Approximate values from a learned model for known or invented materials.

| Compound | Space group | Case | Method | κL (isotopically pure) [W/(m K)] |
|---|---|---|---|---|
| VCrGaO5 | P-1 | at 300 K | ML-r2SCAN+U | 14 |